compound, space group, system, functional, remark, result
Ta4Nb3W2, No. 12, -, ML-DFT-r2SCAN, -, modulus of elasticity in shear 57 GPa
(HfO2)0.639(Al2O3)0.211(Ta2O5)0.15 glass, -, -, ML-r2SCAN+rVV10, a learned potential made the glass, energy of formation from the elements -3.41 eV atom⁻¹
ScTiLiRu, No. 99, -, ML-DFT-r2SCAN, -, modulus of elasticity in shear 40.2 GPa
β-AlGaO3/β-Al1.5In0.25Ga0.25O3 on β-Al0.75Ga1.25O3(001), -, -, an ML model of a dielectric-dependent hybrid with spin–orbit coupling, this method failed a lab check, E_v(β-AlGaO3) - E_v(β-Al1.5In0.25Ga0.25O3) 0.13 eV
amorphous Zr80Ti7N13, -, -, ML-DFT-r2SCAN, a learned potential made the glass, material density 6.33 g/cm3
Cs2Hf2O5, No. 33, -, ML-DFT-r2SCAN, -, CBM effective mass 0.59 m₀
Pb(111)/monolayer WSi2N4 contact, -, -, ML-r2SCAN+rVV10 with HSE06 band edges, this method failed a lab check, Schottky barrier Φ_n 0.64 eV
Ti8Mo2Rh, No. 12, -, ML-DFT-r2SCAN, -, bare plasma frequency ω_pl 2.59 eV
amorphous SiO2/HfO2 gate stack with 50% Sr–50% Y oxide dipole layer, -, -, ML-DFT-r2SCAN, a learned potential made the glass; this method failed a lab check; the HfO2 is largely crystalline, threshold voltage shift -0.839 V
CsDySnS4, P212121, (001) surface, ML-DFT-r2SCAN, 4f levels left out, ionization potential 4.14 eV
RbBa3Hf2Zr2O12, No. 115, -, ML-r2SCAN+rVV10, -, bulk modulus B 166 GPa
MgMn4O5, No. 12, -, ML-r2SCAN+U, -, predicted band-gap energy 2.27 eV